Properties predicted by machine learning (not simulated directly):

compound; symmetry; theory; E_f [eV per atom]
Cs12Rb6Cd2HgF24; R-3; ML-r²SCAN; -2.8
Li6Bi7Te14; P2/m; ML-r2SCAN+rVV10; -0.5
Th2Ir3Al; R-3m; ML-r²SCAN; -1.0
Sr8Li4YO21; P21/c; ML-HSE06; -1.9
Ca2PdAu; P21/m; ML-r²SCAN; -0.8
ScCo4Ga8; Cmmm; ML-r²SCAN; -0.3
Mg4ZnTe5; P31m; ML-r2SCAN+rVV10; -0.9
Y3Sc4Zn5Ag5; P4/mmm; ML-r²SCAN; -0.3